Surrogate-model predictions

estimated r2SCAN gives Fe_Hf with a neighbouring V_Hf with charge 0 in monoclinic HfO2 a migration enthalpy of 3 eV.